{"compound": "As22Ge28Sb8Te30Se12 glass", "method": "ML-r2SCAN+D3", "remark": "a learned potential made the glass", "predicted electronic band gap ignoring tail states [eV]": 1.09}
{"compound": "amorphous Al72La23Co5 oxynitride with 35% N", "method": "ML-r2SCAN with HSE06's shift", "remark": "a learned potential made the glass; this method failed a lab check", "predicted optical gap E_opt from Tauc extrapolation [eV]": 4.05}